Machine-learning estimates for known or invented materials

formula, space group, system, functional, surface energy [J/m²]
CoB (cobalt monoboride), "Pnma, No. 62", (0 1 0) slab, ML-DFT (r2SCAN), 3.07
Pt3P7, "R-3, No. 148", (10-10) slab, ML-r2SCAN+rVV10, 1.57
HfGeCl6, R-3, (21-31) surface, ML-r2SCAN+rVV10, 0.19
CrTa2SnH6, "I4/mmm, No. 139", (1 0 5) slab, ML-DFT (r2SCAN), 0.62
GaSeI, "P2, No. 3", (3 2 1) slab, ML-r2SCAN+D4, 0.29
V5Al3N, "P63/mcm, No. 193", (21-32) slab, ML-DFT (LDA), 2.66
SrLaRh2O6, "Pmn21, No. 31", (0 1 0) slab, ML-DFT (r2SCAN), 1.38
LuAsTe2S, "P3m1, No. 156", (0001) slab, ML-r2SCAN+rVV10, 0.15
Lu2BeS4, "Pnma, No. 62", (0 3 1) slab, ML-DFT (r2SCAN), 0.76
Mg6AlGe2, "P-62m, No. 189", (21-31) slab, ML-r2SCAN+rVV10, 0.88
MnPd5Al, "P4/mmm, No. 123", (1 0 0) slab, ML-DFT (r2SCAN), 1.67
Ca3As4, "Fdd2, No. 43", (1 0 0) slab, ML-r2SCAN+rVV10, 0.74
Hg3Te2I2, "C2, No. 5", (4 0 1) slab, ML-r2SCAN+rVV10, 0.26
Ag2GaIrTe4, "I-4, No. 82", (1 0 1) slab, ML-DFT (r2SCAN), 0.35
LiGe2N3, "Pbcn, No. 60", (1 1 1) slab, ML-DFT (r2SCAN), 1.78
Lu2InSi2, "Pbam, No. 55", (2 1 1) slab, ML-DFT (r2SCAN), 1.05
Hf5Fe2SiN5, "R-3m, No. 166", (01-15) slab, ML-DFT (r2SCAN), 1.83
C12H6Br2Cu2NbN8, C2/c, (100) surface, ML-r2SCAN+rVV10, 0.17
Ba8AuSb5, "P2/m, No. 10", (1 1 1) slab, ML-r2SCAN+rVV10, 0.55
V2OsIr, "Fm-3m, No. 225", (3 3 1) slab, ML-DFT-PBEsol, 2.86
Ba2YPtO6, Fm-3m, (331) surface, ML-DFT (r2SCAN), 1.36
BaBeSbH, "P3m1, No. 156", (11-20) slab, ML-r2SCAN+rVV10, 0.79
MnNi3Ga8, "P4/mmm, No. 123", (3 1 0) slab, ML-DFT (r2SCAN), 1.23
Nb4CSn3, "P63/mmc, No. 194", (20-23) slab, ML-DFT (r2SCAN), 1.63